Task: estimate the ML-HSE06 + spin-orbit coupling result for the junction between In0.625Ga0.375As0.375P0.625 and In0.25Al0.5625Ga0.1875As0.4375Sb0.5625 on InP(110) (remark: this method failed a lab check).
Answer: conduction band discontinuity ΔEc (positive if higher in the second layer) 0.70 eV

Task: estimate the ML-HSE06 + spin-orbit coupling result for the junction between Al0.0625Ga0.9375As0.625P0.375 and Cd0.0625Mg0.9375S0.5625Se0.4375 on Ge(110) (remark: this method failed a lab check).
Answer: conduction band discontinuity ΔEc (positive if higher in the second layer) 0.18 eV

Q: What does ML-HSE06 + spin-orbit coupling give for GaAs0.5625Sb0.4375/In0.25Ga0.75P on InP(110) (remark: this method failed a lab check)?
A: The conduction band discontinuity ΔEc (positive if higher in the second layer) is -0.08 eV.

Q: What does ML-HSE06 + spin-orbit coupling give for the junction between In0.3125Ga0.6875As0.4375P0.5625 and In0.125Al0.8125Ga0.0625P on GaAs(001) (remark: this method failed a lab check)?
A: The conduction band discontinuity ΔEc (positive if higher in the second layer) is -0.18 eV.

Task: estimate the ML-HSE06 + spin-orbit coupling result for the junction between GaAs1−xPx (x = 0.1875) and InxAl1−xAs (x = 0.375) on InP(001) (remark: this method failed a lab check).
Answer: conduction band discontinuity ΔEc (positive if higher in the second layer) 0.39 eV

Task: estimate the ML-HSE06 + spin-orbit coupling result for the junction between In0.8125Ga0.1875As0.6875P0.3125 and Al0.0625Ga0.9375As0.875P0.125 on InP(110) (remark: this method failed a lab check).
Answer: conduction band discontinuity ΔEc (positive if higher in the second layer) 0.06 eV

Task: estimate the ML-HSE06 + spin-orbit coupling result for In0.625Ga0.375As0.6875P0.3125/In0.9375Al0.0625P on InAs0.625P0.375(001) (remark: this method failed a lab check).
Answer: conduction band discontinuity ΔEc (positive if higher in the second layer) 0.35 eV

Q: What does ML-HSE06 + spin-orbit coupling give for the junction between In0.375Al0.625As0.9375Sb0.0625 and GaP1−xSbx (x = 0.6875) on InP(001) (remark: this method failed a lab check)?
A: The conduction band discontinuity ΔEc (positive if higher in the second layer) is 0.09 eV.

Q: What does ML-HSE06 + spin-orbit coupling give for the junction between ZnS1−xTex (x = 0.125) and ZnxMg1−xS (x = 0.5625) on In0.5625Al0.4375P(001) (remark: this method failed a lab check)?
A: The conduction band discontinuity ΔEc (positive if higher in the second layer) is 0.25 eV.

Q: What does ML-HSE06 + spin-orbit coupling give for AlAs0.8125Sb0.1875/In0.3125Ga0.6875As on GaAs0.4375P0.5625(001) (remark: this method failed a lab check)?
A: The conduction band discontinuity ΔEc (positive if higher in the second layer) is -0.02 eV.

Task: estimate the ML-HSE06 + spin-orbit coupling result for the junction between In0.625Al0.3125Ga0.0625P and AlAs1−xPx (x = 0.0625) on Hg0.1875Cd0.8125S(110) (remark: this method failed a lab check).
Answer: conduction band discontinuity ΔEc (positive if higher in the second layer) 0.12 eV

Task: estimate the ML-HSE06 + spin-orbit coupling result for In0.5Ga0.5As0.8125P0.1875/ZnSe0.4375Te0.5625 on Al0.3125Ga0.6875As(001) (remark: this method failed a lab check).
Answer: conduction band discontinuity ΔEc (positive if higher in the second layer) 0.77 eV

Task: estimate the ML-HSE06 + spin-orbit coupling result for the junction between AlAs1−xSbx (x = 0.375) and In0.5625Al0.1875Ga0.25As0.8125Sb0.1875 on InP(001) (remark: this method failed a lab check).
Answer: conduction band discontinuity ΔEc (positive if higher in the second layer) -0.61 eV

Q: What does ML-HSE06 + spin-orbit coupling give for the junction between AlxGa1−xSb (x = 0.875) and In0.1875Al0.125Ga0.6875Sb on InP0.6875Sb0.3125(001) (remark: this method failed a lab check)?
A: The conduction band discontinuity ΔEc (positive if higher in the second layer) is -0.37 eV.

Q: What does ML-HSE06 + spin-orbit coupling give for In0.75Al0.25As0.875Sb0.125/AlSb on GaAs0.3125Sb0.6875(001) (remark: this method failed a lab check)?
A: The conduction band discontinuity ΔEc (positive if higher in the second layer) is 0.85 eV.

Task: estimate the ML-HSE06 + spin-orbit coupling result for the junction between In0.125Al0.375Ga0.5N and AlxGa1−xN (x = 0.9375) on ZnO(0001) (remark: this method failed a lab check).
Answer: conduction band discontinuity ΔEc (positive if higher in the second layer) 1.12 eV